Machine-learning estimates, not calculations

ordered Hf0.5Zr0.5O2 (Pc, no. 7), (Fe(Hf) + Va(Zr)) complex, ordered alloy
functional: ML-predicted hybrid DFT (HSE06)
binding energy (positive if they attract) (Fe_Hf(-1) + v_Zr(-4) → Fe_Hf–v_Zr(-5)): -0.35 eV

zinc-blende indium phosphide (F-43m, no. 216), (Ga(P) + W(In)) complex
functional: surrogate hybrid DFT (HSE06)
binding energy (positive if they attract) (Ga_P(-2) + W_In(+1) → Ga_P–W_In(-1)): 1.51 eV

monoclinic HfO2 (P21/c), As on Hf's site next to N on O's site
functional: ML-estimated hybrid DFT (HSE06)
binding energy (positive if they attract) (As_Hf(+1) + N_O(+3) → As_Hf–N_O(+4)): 1.12 eV

zinc telluride (ZnTe) (F-43m, no. 216), (Mn(Zn) + W(Zn)) complex
functional: surrogate hybrid DFT (HSE06)
binding energy (positive if they attract) (Mn_Zn(0) + W_Zn(+1) → Mn_Zn–W_Zn(+1)): 0.3 eV